Properties predicted by machine learning.

AgO₈V₃ (space group P2₁/m) by ML-r2SCAN -> electron Frohlich coupling 3.1
Al₅BiFGaO₁₁Sr (space group Cmcm) by ML-r2SCAN -> electron Frohlich coupling 4
C24H26N8 (space group P-1) by ML-r2SCAN+rVV10 and r2SCAN -> electron Frohlich coupling 2.8
InS₆Y₃ (space group Cmc2₁) by ML-r2SCAN+rVV10 and r2SCAN -> electron Frohlich coupling 1.8
HoLiSe₂ (space group R3̄m) by ML-r2SCAN -> electron Frohlich coupling 1.6
HHoLiSe₃ (space group C2/c) by ML-r2SCAN+rVV10 and r2SCAN -> electron Frohlich coupling 1.5
ScGe6N8 (space group Imm2) by ML-r2SCAN -> electron Frohlich coupling 1.5
Li3AlS3 (space group Pnma) by ML-r2SCAN -> electron Frohlich coupling 1.9
CuMg₂P₃Zn₂ (space group P6₃/mmc) by ML-r2SCAN -> electron Frohlich coupling 0.5
GeO (space group Pca21) by ML-r2SCAN+rVV10 and r2SCAN -> electron Frohlich coupling 1.1
Cs2CdO2 (space group Pbcn) by ML-r2SCAN -> electron Frohlich coupling 2.5
Ca₂Mg₂MoN₈Ta₂ (space group P1) by ML-r2SCAN -> electron Frohlich coupling 1.7
BiCaMg₄Sb₃Sr (space group P2₁/m) by ML-r2SCAN+rVV10 and r2SCAN -> electron Frohlich coupling 0.7
H₄LiN₂O₆S₂Tl (space group P1̄) by ML-r2SCAN -> electron Frohlich coupling 7
As₆Ca₃Cd₂Sn (space group P1̄) by ML-r2SCAN -> electron Frohlich coupling 0.5
CdHg₃Te₄ (space group P4̄3m) by ML-r2SCAN+rVV10 and r2SCAN -> electron Frohlich coupling 0.14
CsO₁₂P₄Tb (space group P2₁) by ML-r2SCAN -> electron Frohlich coupling 2.9
GdYO2S (space group P3m1) by ML-r2SCAN -> electron Frohlich coupling 2.0
SrPo (space group P2) by ML-r2SCAN+rVV10 and r2SCAN -> electron Frohlich coupling 1.2
AlInO₄Sr (space group P2₁/c) by ML-r2SCAN -> electron Frohlich coupling 2.1
Ag₃PS₃ (space group R3c) by ML-r2SCAN -> electron Frohlich coupling 0.8
CN (space group Fm3̄m) by ML-r2SCAN -> electron Frohlich coupling 0.36
La₃N₆Sc₂Y (space group P3̄m1) by ML-r2SCAN -> electron Frohlich coupling 0.9
BaCaP₂Zn (space group Cmc2₁) by ML-r2SCAN -> electron Frohlich coupling 0.8